Output of a DFT surrogate for known or invented materials:

We ran ML-r2SCAN and r2SCAN+rVV10 on InBS₃ (space group C2/c, no. 15) and found that its total (electronic + ionic) dielectric constant is 12.
When Mg2P2O7 (space group P43212) is calculated with ML-PBEsol+U, the total (electronic + ionic) dielectric constant is 7.
When PtP₂O₇ (space group P6₃/m, no. 176) is calculated with ML-DFT (r2SCAN), the total (electronic + ionic) dielectric constant is 6.0.
When FePa2F12 (space group P-1) is calculated with ML-r2SCAN+U+rVV10 and HSE06, the total (electronic + ionic) dielectric constant is 7.